ML-r2SCAN meta-GGA gives Ni2Ga3 in contact with Si(110), with Al segregated at the interface an interface energy of 0.83 J/m². ML-r2SCAN meta-GGA predicts that RuO2 on BAs(001) has an interface energy of -2.46 J/m². ML-r2SCAN meta-GGA gives La2Sn5 in contact with Cd2SeTe(001) an interface energy of -0.62 J/m². ML-r2SCAN meta-GGA predicts that VCoSi on c-BN(110) has an interface energy of 4.31 J/m².